PdYSb (Pnma, orthorhombic) | ML-r²SCAN+rVV10 | calculated density: 7.98 g/cm³
Gd₂NiCoY₂N₂ (I-4m2, tetragonal) | ML-DFT (r2SCAN) | calculated density: 7.52 g/cm³
BiCa₄O₆ (R-3c, rhombohedral) | ML-DFT (r2SCAN) | calculated density: 4.90 g/cm³
C₃H₃LiMnN₆ (P2₁/c, monoclinic) | ML-r²SCAN+U+rVV10 | calculated density: 2.04 g/cm³
Te₂Si₂O₇ (P-1, triclinic) | ML-DFT (r2SCAN) | calculated density: 4.05 g/cm³
Nb₄Ba₁₀Te₁₁S₁₁ (C2/c, monoclinic) | ML-DFT (r2SCAN) | calculated density: 4.92 g/cm³
Sn₆FeTa₂ (P6₃/m, hexagonal) | ML-DFT (r2SCAN) | calculated density: 9.5 g/cm³
BaPd3Sn2 (P6mm) | ML-DFT (r2SCAN) | calculated density: 8.38 g/cm³